Every entry in this file is a machine-learned estimate of what the listed functional would return, not a calculated or measured result. Some random noise has been added.

The bulk-to-interface segregation energy that estimated r2SCAN assigns to C substituting for Si at an interface site in the TiB2/Si(111) stack (remark: an idealized interface) is about -0.5 eV.
Applied to As at a site normally held by O and a single Sc interstitial in adjacent positions in the monoclinic HfO2 lattice, estimated HSE06 gives the pair binding strength (energy by which the neutral pair lies below its separate neutral constituents) as 3.4 eV.
Estimated HSE06 | one Ta atom in place of a host Si atom paired with a single Cr interstitial at nearest-neighbour distance in 4H-SiC | neutral-state binding energy | 1.6 eV
Based on estimated r2SCAN+rVV10, the relaxed separation energy per unit area for Au(111) on C40-type TaSi2(10-11) with 8.1 atoms/nm² of Zr between them (remark: this method has passed no lab check, and failed one on pairs that react) is estimated at about 3.59 J/m².
The predicted pair binding energy for Be at a site normally held by Ge paired with the Nb_i defect at nearest-neighbour distance in Ge (remark: all defects neutral), using estimated HSE06, is 2.0 eV.
In the estimated r2SCAN description of Ag(111)/VSi2(11-21) (C40 structure) with an amount of O equivalent to 0.43 ML between film and substrate (remark: not checked against measurements), the film-substrate work of separation (including relaxation, with the impurity remaining on the surface where it is more stable) is about 0.77 J/m².
Evaluating the pairing energy (isolated neutral defects minus neutral pair, positive if bound) for a complex of Be at a site normally held by Ga and interstitial Cu at nearest-neighbour separation in InGaAs2 (P-4m2) with estimated HSE06 gives about 1.3 eV.
What does estimated HSE06 give for the capture energy (drop in energy on adding one neutral interstitial to the neutral cluster) of an interstitial Co atom bound to a vacancy decorated with three Al on adjacent substitutional sites in Si? 2.1 eV.
According to estimated r2SCAN+rVV10, the work of separation for a film of Mo(110) on Si-ended FeSi-type CoSi(111) with O at a coverage of 1/4 ML at the interface (remark: this method has passed no lab check, and failed one on pairs that react) equals 3.2 J/m2.
The estimated r2SCAN number for the segregation energy per atom (most stable interface position minus a position inside the semiconductor) of the Cr interstitial at the boundary between Si(110) and a film of NiGe (MnP type) (remark: an idealized interface) is -2.0 eV.
For the binding energy (cost of moving the two defects far apart, all species neutral) of a defect pair in Ge (Fd-3m) with Y on a host lattice site next to a substitutional Br atom, estimated HSE06 yields about 3.3 eV.
What does estimated r2SCAN+rVV10 give for the separation energy per unit area (after relaxation, impurity kept on the side that minimizes the energy) of the Ag(001)/rutile-type IrO2(100) interface with 1 ML of F (remark: this method has passed no lab check, and failed one on pairs that react)? about 2.2 J/m².
If estimated r2SCAN is used for one F atom in an interstitial position at the interface of Si(001) with an overlayer of BaGe6 (relaxed from COD 4341768) (remark: an idealized interface), the resulting solute segregation energy (energy with the dopant at its preferred interface site less that with it in the semiconductor) is -3.0 eV.
We consider Ta on Ge(001) with C at a site normally held by Ge at the interface (remark: an idealized interface), for which the estimated r2SCAN segregation energy per atom (most stable interface position minus a position inside the semiconductor) is -1.6 eV.
Estimated HSE06 binding energy (drop in energy from two distant neutral defects to one neutral pair) for the nearest-neighbour pair of a single Zr interstitial and the W interstitial in SiGe: 0.9 eV.
